Calculated results with some random noise added

We ran approximate HSE06 on C on O's site next to Zr on Si's site in alpha-quartz SiO2 and found that its binding energy in the neutral charge state is -0.24 eV.
We ran approximate HSE06 on a complex of N replacing an O atom and P on the Ge site in quartz-type GeO2 and found that its pair binding energy at total charge +2 is -1.3 eV.
We ran approximate HSE06 on F on O's site next to interstitial O in monoclinic Ga2O3 (remark: F_O–O_i(-1) has rearranged away from the named sites) and found that its binding energy (positive if they attract) (F_O(+1) + O_i(-2) → F_O–O_i(-1)) is 2.66 eV.
We ran approximate HSE06 on substitutional W on the Hf site and F occupying one O site side by side in Hf0.5Zr0.5O2 in hafnia's polar orthorhombic form, with Hf and Zr in alternate (001) planes and found that its energy released by the reaction F_O(+1) + W_Hf(+1) → F_O–W_Hf(+2) is -0.6 eV.
We ran approximate HSE06 on Si at a C site paired with a C vacancy in diamond and found that its binding energy with the Fermi level at the conduction band's bottom is 7.99 eV.
We ran approximate HSE06 on the Si_Ga-V_As pair in zinc-blende GaAs (remark: Si_Ga–v_As can rearrange into a lower defect; v_As can rearrange into a lower defect) and found that its complex binding energy, Si_Ga(+1) + v_As(-1) → Si_Ga–v_As(0) is 0.24 eV.
We ran approximate HSE06 on the Sb_Si-Cl_i complex in silicon and found that its energy released by the reaction Sb_Si(+1) + Cl_i(0) + e⁻ → Sb_Si–Cl_i(0) is 0.56 eV.
When Mg on Al's site next to Si on Al's site in α-Al2O3 (space group R-3c) is calculated with approximate HSE06 (remark: some electrons of Mg_Al–Si_Al(-4) may be the host's own; some electrons of Si_Al(-3) may be the host's own), the pair binding energy at total charge -4 is -1.01 eV.